Surrogate-model predictions

| formula | space group | case | theory | result |
|---|---|---|---|---|
| alpha-quartz GeO2 | P3121 | P substituting for O directly beside Nb at a site normally held by Ge | ML-HSE06 | neutral binding energy 2.53 eV |
| α-quartz SiO2 | P3221 | Ba-on-Si substitution in the first coordination shell of an interstitial O atom | ML-HSE06 | binding energy associated with Ba_Si(-2) + O_i(0) → Ba_Si–O_i(-2) 1.24 eV |
| 2H-MoS2 | P63/mmc | Na_Mo-H_i complex | estimated HSE06 | energy gain upon Na_Mo(-2) + H_i(+1) → Na_Mo–H_i(-1) 1.64 eV |
| wurtzite AlN | - | Pd interstitial [+2] | ML-r2SCAN | kinetic barrier to long-range diffusion 1.49 eV |